Estimates, from a fitted model

Columns: ML-estimated coefficient of thermal conductivity [W/(m K)]; ML-estimated melting temperature T_m [kelvin]; ML-estimated Debye temperature [kelvins]; ML-estimated bulk modulus K [GPa]
Ba₂CaAs₂: 1.14 1500 197 32.8
ZrZn2Bi2: 2.11 940 185 52
Pt₀.₉₄Ir₀.₀₆O: 13.4 1500 273 233
CsReSO₃: 1.78 900 164 17.9
Cd₂Si: 7.4 850 273 63
Ce₄IrMg: 0.86 980 160 45.9
Sr₄As₆O₁₉: 4.19 1500 441 94
InSiS₃: 1.61 1100 248 36.0
Yb₆Al₁₀PdSe₂₄S₂: 1.08 1300 215 43.7
Sr₄ErAl₃S₁₀: 0.86 1500 296 47.5
Cu₃NbS₃.₉₃Se₀.₀₇: 3.82 1400 289 43.1
LiGd(MoO₄)₂: 2.63 1300 342 86
Eu5Al2Sb6: 1.25 1400 196 41.1
KEu₆Ta₃W₂O₂₁: 2.22 1900 371 132
Ho₂Ni₁₂As₇ (P6₃/m, #176): 5.3 1500 342 152
BaCa4O5: 4.69 2600 506 102
NdBTe: 11.0 1900 263 68
KY(MoO₄)₂ (C2/c, #15): 3.07 1400 334 72
Tl₄SiO₄ (thallium(I) orthosilicate): 1.10 840 149 25.2
CeOPSe2: 1.23 1300 221 50
Ta2Ni(PbO3)3: 1.61 1700 317 121
SrIn₃Ga₂Ag₃Te₁₀: 0.499 1000 165 30.4
PrHO: 3.15 1900 380 96
KTiBr₅: 0.56 570 125 11.1
Rb₃B₂Br₆I₃: 0.432 510 100 8.8
AgH (silver monohydride) (Fm-3m, #225): 4.10 710 231 57
CsSnBr₂.₃₇Cl₀.₆₃: 0.53 690 140 17.6
Co₂.₂₇Al₀.₇₃O₄: 9.3 1900 574 217
LiY₀.₇Lu₀.₃F₄: 4.32 1100 401 83
Eu₃Si₂Ag₂Se₈: 0.79 1300 193 42.1
Cd2Ge: 12.1 710 231 59
Sr₁.₉₉La₀.₀₁Nb₂O₇: 1.35 1800 426 110